Properties predicted by machine learning for materials that may not exist (not calculations).

ML-r2SCAN meta-GGA run on Co1 Cr6 Rh5 (Immm, orthorhombic) finished: density = 9.3 g/cm³
ML-HSE06 hybrid DFT run on O9 Sm4 Sr3 (Pnma, orthorhombic) finished: density = 6.43 g/cm³
ML-r2SCAN meta-GGA run on ScPdZnIn (F-43m) finished: density = 7.86 g/cm³
ML-DFT (PBEsol) run on Ca1 Gd1 Lu1 O6 Si1 (Cmc2_1, orthorhombic) finished: density = 6.71 g/cm³